ML estimates

Formula; Space group; Method; LSPR quality factor −ε′/ε″ (λ = 633 nm)
cubic Fe4GaS8; F-43m; ML-DFT-r2SCAN; 0.00
orthorhombic MgLaGe3; Cmcm; ML-DFT-r2SCAN; 0.11
tetragonal Ca2Pt4GeSb3; P-4m2; ML-DFT-r2SCAN; 0.44
CaRhCd; Pnma; ML-DFT-r2SCAN; 0.24
orthorhombic Ba8BAu2N; Cmmm; ML-DFT-r2SCAN; 0.44
tetragonal BaNiMgSi2; I-4m2; ML-DFT-r2SCAN; 0.01
Y8CSe4S3; P-6m2; ML-DFT-r2SCAN; 0.38
Y3Ti2Zn6P3Au7; P4mm; ML-DFT-r2SCAN; 0.08
cubic YScAsP; Pm-3m; ML-DFT-r2SCAN; 0.00
monoclinic V4Ga4Co21Ru3; Pm; ML-DFT-r2SCAN; 0.09
tetragonal La7YAg2; I41/amd; ML-DFT-r2SCAN; 0.68
monoclinic Sr4Sn5Si2; P2/m; ML-DFT-r2SCAN; 0.07
monoclinic Ca3MgZn3; C2/m; ML-DFT-r2SCAN; 1.52
triclinic Ba2CaAg6; P-1; ML-DFT-r2SCAN; 0.67
orthorhombic Sr9Ga6Fe4Pd16; Pbcm; ML-DFT-r2SCAN; 0.23
hexagonal SrRhSn; P63/mmc; ML-DFT-r2SCAN; 0.38
trigonal Hf3Mn8Al; P3m1; ML-DFT-r2SCAN; 0.07
orthorhombic Pd2Ga; Pmma; ML-DFT-r2SCAN; 0.32
orthorhombic Sc6CoRu5; Immm; ML-DFT-r2SCAN; 0.00
hexagonal DySc2Cu9; P63/mmc; ML-DFT-r2SCAN; 0.77
LaPt4V2Al; R-3m; ML-DFT-r2SCAN; 0.16
trigonal Ti5GaSiAu; P3m1; ML-DFT-r2SCAN; 0.05
tetragonal Ag4Cd3Zn; P4/mmm; ML-DFT-r2SCAN; 1.18
orthorhombic Cs2LaCo3; Cmmm; ML-DFT-r2SCAN; 0.05
Co8Ir; Fm-3; ML-DFT-r2SCAN; 0.30
orthorhombic Ca2DyMg3AlCd3; Pmma; ML-DFT-r2SCAN; 0.57
cubic V4As5P3; Fm-3m; ML-r²SCAN+rVV10; 0.02
hexagonal LaScCu5Au3; P63/m; ML-DFT-r2SCAN; 0.34
tetragonal AuPd2Bi2; I4/mmm; ML-DFT-r2SCAN; 0.31
tetragonal MgNbRh2H; P4/mmm; ML-DFT-r2SCAN; 0.00
hexagonal Th4FeBi5; P-6m2; ML-r²SCAN+rVV10; 0.00
tetragonal Hf2Ni3PtGe4; P-4m2; ML-DFT-r2SCAN; 0.00